Machine-learning estimates (not first-principles results)

Y4SnZrSi4 (space group P4/m, #83), (100) slab | ML-r2SCAN meta-GGA | work function Φ: 3.56 eV
LaxBi1−xScO3 (x = 0.5)/BiLuO3 heterostructure, pseudomorphic on NdGaO3(001) | an ML model of a dielectric-dependent hybrid + SOC (remark: this method failed a lab check) | CBM of the second layer relative to the first layer: 0.08 eV
Ba2VO4 (space group P21/c, #14) | ML-HSE06, on the structure from r2SCAN+U | ion-clamped dielectric constant from the HSE06 hybrid functional: 3.68
AlHfBaOx glass (Al:Hf:Ba = 60:21:19) | ML-r2SCAN with HSE06's shift (remark: a learned potential made the glass; this method failed a lab check) | estimated optical band gap (Tauc): 5.74 eV